Machine-learning estimates, not calculations

boron nitride (F-43m, no. 216), P–O defect pair (P(B)–O(N)) by estimated HSE06 (remark: shallow levels aren't counted) => charge-state transition level (+1/+3) referenced to the VBM 2.04 eV
rutile GeO2 (P42/mnm), Ca on Ge's site next to Mg on Ge's site by ML-HSE06 (remark: shallow levels aren't counted) => charge-state transition level (-3/-2) referenced to the VBM 2.08 eV
bixbyite In2O3 (Ia-3), Be on In's site next to Na on In's site by estimated HSE06 (remark: shallow levels aren't counted) => charge-state transition level (0/+1) referenced to the VBM 0.67 eV
HZO (Pc, no. 7), Mg–B defect pair (Mg(Hf)–B(Zr)), ordered alloy phase by ML-predicted HSE06 (remark: shallow levels aren't counted) => charge-state transition level (0/+1) referenced to the VBM 0.84 eV
baddeleyite-type hafnium oxide, Co–N defect pair (Co(i)–N(O)) by estimated HSE06 (remark: shallow levels aren't counted) => charge-state transition level (-1/0) referenced to the VBM 4.47 eV
α-alumina, Ti–Sb defect pair (Ti(Al)–Sb(Al)) by surrogate HSE06 (remark: shallow levels aren't counted) => charge-state transition level (-3/-2) referenced to the VBM 7.28 eV
monoclinic ZrO2 (P21/c), interstitial H next to interstitial Li by estimated HSE06 (remark: shallow levels aren't counted) => charge-state transition level (0/+2) referenced to the VBM 3.71 eV
molybdenite (molybdenum disulfide) (P6_3/mmc, no. 194), K–Ti defect pair (K(i)–Ti(Mo)) by ML-estimated HSE06 (remark: shallow levels aren't counted) => charge-state transition level (-1/0) referenced to the VBM 0.25 eV
monoclinic gallium oxide, Li–Sn defect pair (Li(i)–Sn(Ga)) by ML-estimated HSE06 (remark: shallow levels aren't counted) => charge-state transition level (0/+2) referenced to the VBM 4.13 eV
cubic diamond (carbon), defect pair of a substitutional vanadium impurity and a substitutional In impurity by estimated HSE06 (remark: shallow levels aren't counted) => charge-state transition level (-2/-1) referenced to the VBM 5.02 eV
4H-silicon carbide, Co–Au defect pair (Co(i)–Au(Si)) by surrogate HSE06 (remark: shallow levels aren't counted) => charge-state transition level (+1/+2) referenced to the VBM 0.11 eV
wurtzite AlN (P63mc), Fe on Al's site next to Sc on Al's site by ML-predicted HSE06 (remark: shallow levels aren't counted) => charge-state transition level (-1/0) referenced to the VBM 3.29 eV
indium phosphide, Ti–Na defect pair (Ti(In)–Na(In)) by ML-HSE06 (remark: shallow levels aren't counted) => charge-state transition level (-1/0) referenced to the VBM 0.12 eV
cadmium telluride, H–C defect pair (H(i)–C(Cd)) by surrogate HSE06 (remark: shallow levels aren't counted) => charge-state transition level (-1/+1) referenced to the VBM 1.38 eV
rutile SnO2 (P42/mnm), Fe on Sn's site next to N on O's site by ML-estimated HSE06 (remark: shallow levels aren't counted) => charge-state transition level (+3/+4) referenced to the VBM 0.66 eV
silicon, Mn–Se defect pair (Mn(i)–Se(Si)) by ML-predicted HSE06 (remark: shallow levels aren't counted) => charge-state transition level (0/+1) referenced to the VBM 1.05 eV